Machine-learning estimates, not calculations

| Compound | Space group | System | Method | Eb for (Mg_{Ga}–Y_{Ga})^× from Mg_{Ga}^× + Y_{Ga}^× (energy released on pairing) [eV] |
|---|---|---|---|---|
| wurtzite GaN | P63mc | Mg on Ga's site next to Y on Ga's site | estimated DFT-HSE06 | 0.08 |